# Approximate values from a learned model for real and hypothetical materials

ML-r2SCAN run on La₃Te in Pnma finished: estimated band gap = 0.00 eV
ML-r2SCAN+rVV10 run on PtAs₂(100) covered by PtTe₂(0001) (remark: this method failed a lab check) finished: work of separation = 0.78 J/m²
ML-r2SCAN run on lanthanum magnesium titanate (La₂MgTiO₆) in R3, at 300 K finished: isotopically pure lattice thermal conductivity = 3.4 W/(m K)
ML-r2SCAN run on W-doped Al at 400 K finished: free energy of segregation to grain boundaries = -0.37 eV
an ML model of an optimally tuned hybrid with spin-orbit coupling run on RbYMgBr₆ in P3̄1c finished: estimated band gap = 7.45 eV
ML-r2SCAN+rVV10 run on TlSnPO₄(100) surface in Pna2₁, from the bulk band edges finished: ionization energy = 5.58 eV
ML-r2SCAN with HSE06 band edges run on GeTi₂O₆ in C2/m, germanium interstitial (Geᵢ) (remark: further charges may be stable) finished: transition level above valence band (+1/0) = 3.58 eV
ML-r2SCAN run on VAlB₄(112) surface in Immm finished: surface energy = 2.13 J/m²
ML-r2SCAN run on LuTiO₃F(100) surface in C2/m finished: ionization energy = 7.65 eV
ML-r2SCAN run on RhTi₄N₃ in P6₃/mmc finished: formation energy = -1.61 eV per atom
ML-r2SCAN+rVV10 run on Ag₂BeSnS₄ in I4̄2m finished: estimated band gap = 0.68 eV
ML-r2SCAN+rVV10 run on melt-quenched amorphous Ge₄₄Se₄₃Si₁₃ (remark: a learned potential made the glass) finished: Young's modulus = 37.4 GPa
ML-r2SCAN run on Ni₃Gd/SiO₂ (remark: a learned potential made the glass) finished: unrelaxed work of separation = 1.69 J/m²
ML-r2SCAN run on RuW/ZrO₂, interfacial oxygen 7 nm⁻² (remark: a learned potential made the glass; this method failed a lab check) finished: effective work function = 4.81 eV
ML-r2SCAN run on Ba₂Au₃SnGe₄(110) surface in P4̄m2 finished: surface energy = 0.65 J/m²
ML-r2SCAN+rVV10 with HSE06 band edges run on Re(0001)/AlInP₂(100) [zincblende (110)] contact (remark: this method failed a lab check) finished: electron barrier = 0.69 eV